Neural-network predictions for real and hypothetical materials (not first-principles results)

Task: estimate the ML-PBE0 result for Ca3La6S8O4 (space group #91) (remark: without LO-TO splitting).
Answer: highest optical phonon frequency at Γ 485 cm^-1

Task: estimate the ML-r²SCAN+rVV10 result for CsYbBr3 (space group #10) (remark: without LO-TO splitting).
Answer: highest optical phonon frequency at Γ 168 cm^-1